# Output of a DFT surrogate

| crystal | space group | functional | remark | result |
|---|---|---|---|---|
| rhombohedral Y8CuO4S3 | R-3m | ML-r²SCAN | - | Drude plasma energy (maximum over directions) 3.00 eV |
| cubic Rb2Se (111)/trigonal CaZn2As2 (0001) interface | - | ML-r2SCAN+rVV10 with HSE06 band edges | - | conduction band offset (Rb2Se relative to CaZn2As2) 0.19 eV |
| orthorhombic K2BeSe2 | Ibam | ML-r2SCAN+rVV10 and PBEsol+U | - | sum of IR intensities 1264 km/mol |
| K5Fe8Te10 | I4/m | ML-r2SCAN shifted to the HSE06 gap | - | index of refraction along c at a wavelength of 589 nm 3.37 |
| monoclinic K3Bi2YS6 | C2/m | ML-r2SCAN+rVV10 shifted to the HSE06 gap | - | long-wavelength Δn 0.213 |
| hexagonal Y6ZnIn2 | P-62m | ML-r²SCAN | - | ρλ along the worst axis 85 ×10⁻¹⁶ Ω m² |
| tetragonal AgGa5Se8 | P-42m | ML-r2SCAN+rVV10 shifted to the HSE06 gap | - | RI (long-wavelength limit) 2.64 |
| orthorhombic ordered ZrSn1.5Ge0.5Pd2 | Cmce | ML-r²SCAN | - | arithmetic mean of the phonon frequencies 131 cm⁻¹ |
| cubic K8OSe3 | Pm-3m | ML-HSE | - | predicted direct gap E_g^dir 2.52 eV |
| hexagonal HfZr6Ti2 | P6/mmm | ML-r²SCAN | - | plasmonic quality factor −ε_1/ε_2 at 633 nm 0.08 |
| monoclinic AgZn6Al5 | C2/m | ML-r²SCAN | - | mean atomic volume 15.2 Å³ per atom |
| amorphous AlBScOx (Al:B:Sc = 75:13:12) | - | ML-r2SCAN+rVV10 | a learned potential made the glass | mean coordination of the cations 4.57 |